# Surrogate-model predictions for known or invented materials (not first-principles results)

Calculations on V2Ni2SnRh (space group P2_1/m) with ML-r2SCAN yield a spectral width of the hyperbolic regime of 0.000 eV.
Calculations on CaLaZr2Sc12 (space group P-6m2) with ML-r2SCAN yield a spectral width of the hyperbolic regime of 0.000 eV.
With ML-r2SCAN, we obtain for Ho3VSi9Ge2W2 (space group I4mm) a spectral width of the hyperbolic regime of 0.000 eV.
With ML-r²SCAN+rVV10, we obtain for Ba2Ga4Sb (space group Fmmm) a spectral width of the hyperbolic regime of 0.000 eV.
With ML-r2SCAN, we obtain for BaB2C2 (space group Cm) a spectral width of the hyperbolic regime of 0.001 eV.
Calculations on Y3Pd2Ge4 (space group C2/m) with ML-r2SCAN yield a spectral width of the hyperbolic regime of 0.000 eV.
With ML-r2SCAN, we obtain for MnIr2Ge (space group P4/mmm) a spectral width of the hyperbolic regime of 0.000 eV.
Calculations on Ag7Zn2Ni2 (space group Imm2) with ML-r2SCAN yield a spectral width of the hyperbolic regime of 0.000 eV.
Calculations on YLa2Se4 (space group P2/m) with ML-r2SCAN yield a spectral width of the hyperbolic regime of 0.034 eV.
Calculations on Ba2AgZn3N4 (space group P-4m2) with ML-r²SCAN+rVV10 yield a spectral width of the hyperbolic regime of 0.327 eV.
Calculations on V3Ru4Pd (space group R-3m) with ML-r2SCAN yield a spectral width of the hyperbolic regime of 0.000 eV.
Calculations on Y4ScAg (space group C2/c) with ML-r2SCAN yield a spectral width of the hyperbolic regime of 0.000 eV.
Calculations on ScHf2In6 (space group P6/mmm) with ML-r2SCAN yield a spectral width of the hyperbolic regime of 0.000 eV.
Calculations on Hf4MnZnNi8Ge6 (space group P-4m2) with ML-r2SCAN yield a spectral width of the hyperbolic regime of 0.000 eV.
Calculations on ordered Rh3In0.5Ga0.5 (space group R-3) with ML-r2SCAN yield a spectral width of the hyperbolic regime of 0.000 eV.
Calculations on La2Ni3Al4Si2 (space group Cmmm) with ML-r2SCAN yield a spectral width of the hyperbolic regime of 0.000 eV.
With ML-r2SCAN, we obtain for CaLaCo4As4 (space group P4/mmm) a spectral width of the hyperbolic regime of 0.000 eV.
Calculations on Sr3Ga4AsPd4Rh (space group P4mm) with ML-r2SCAN yield a spectral width of the hyperbolic regime of 0.000 eV.
With ML-r2SCAN, we obtain for Ta2Co2RuIrZn2 (space group P-4m2) a spectral width of the hyperbolic regime of 0.000 eV.
With ML-r2SCAN, we obtain for Ta2InB2 (space group Cmmm) a spectral width of the hyperbolic regime of 0.000 eV.
Calculations on La5MgRh7W49 (space group R-3m) with ML-r2SCAN yield a spectral width of the hyperbolic regime of 0.000 eV.
With ML-r2SCAN, we obtain for Sr2Zn4InGe3 (space group P-4m2) a spectral width of the hyperbolic regime of 0.429 eV.
With ML-r2SCAN, we obtain for BaMgFe (space group C2) a spectral width of the hyperbolic regime of 0.000 eV.
With ML-r²SCAN+rVV10, we obtain for La2AlSbAs (space group P21/m) a spectral width of the hyperbolic regime of 0.000 eV.